Estimates, from a fitted model

Zr2AlN0.59F0.41's room-temperature ML-estimated longitudinal velocity is 6.3 km/s.